ML-r2SCAN gives the Zr4C3In (10-12) surface (P63/mmc, #194) a workfunction of 3.25 eV.

ML-r2SCAN+rVV10 predicts that F-43m CuI(110) on R-3m Bi2GeTe4(0001) (remark: this method failed a lab check) has a work of separation per unit area of 0.18 J/m^2.

ML-r2SCAN predicts that the NiGa/4H-SiC(0001) interface has a γ_int of 1.63 J/m^2.

ML-r2SCAN+rVV10 with HSE06 band edges gives TiO2-terminated cubic perovskite-structured SrTiO3(001) with a Co(0001) overlayer an n-type Schottky barrier height of 0.35 eV.

ML-r2SCAN+rVV10 predicts that monolayer MoSi2N4 on Bi(01-12) has a rigid work of separation of 0.29 J/m^2.

ML-r2SCAN+rVV10 predicts that Al-Si-Mg-O glass (cation ratio Al:Si:Mg = 53:39:8) (remark: a learned potential made the glass) has a ΔE_f of -3.08 eV per atom.

ML-r2SCAN with HSE06 band edges gives the V3Pd/Ge(110) interface (remark: this method failed a lab check) an n-type Schottky barrier height of 0.56 eV.

ML-r2SCAN+rVV10 predicts that C5H6CoO8 (Fdd2, #43) has an estimated band gap of 2.00 eV.

ML-HSE06 gives Li3As (P6/mmm) an estimated band gap of 1.19 eV.

ML-HSE06 predicts that Si32.45Ta1.74Sc0.7O54.69N10.42 glass (remark: a learned potential made the glass) has an estimated band gap including tail states of 4.26 eV.

ML-BEEF-vdW, on RPBE's structures gives the Mo2Ge2C (0001) surface (P63/mmc, #194) an adsorption energy ΔE_ads of OH calculated with the BEEF-vdW functional of -0.24 eV.

ML-r2SCAN+rVV10 predicts that Sr3Nb4O12 (Im-3, #204) has a modulus of rigidity of 107 GPa.

ML-r2SCAN gives MgPtGa (Pnma) a modulus of rigidity of 29.2 GPa.

ML-RPBE gives the Li3Ni4ZnO8 (15-1) surface (C2/m, #12) an energy of hydrogen adsorption with the revised Perdew–Burke–Ernzerhof (RPBE) functional of -0.93 eV.

ML-r2SCAN+U predicts that I2NCl3 (P21/c) has a modulus of rigidity of 4.40 GPa.

ML-HSE06 predicts that Sc2MnSnPd2C2 (P4/mmm) has an estimated band gap of 0.00 eV.